Estimates from a network trained on simulations (not simulated directly):

We ran ML-r²SCAN+D3 on arsenic-antimony-selenium-sulfur glass (23 at.% As, 22 at.% Sb, 35 at.% Se and 20 at.% S) (remark: a learned potential made the glass) and found that its predicted E_g excluding tail states is 1.62 eV.
When AlMoRe2 (P21/m) is calculated with ML-r2SCAN meta-GGA, the ρ(300 K) is 27.7 μΩ-cm.
When Fm-3m Cu(100) on Fd-3m Ge(100), fit 3 is calculated with ML-r²SCAN+rVV10 with HSE06 band edges (remark: this method failed a lab check), the n-type Schottky barrier is 0.67 eV.
When Co2Ga4Ti3 (C2/m) is calculated with ML-r2SCAN meta-GGA, the shear modulus is 74 GPa.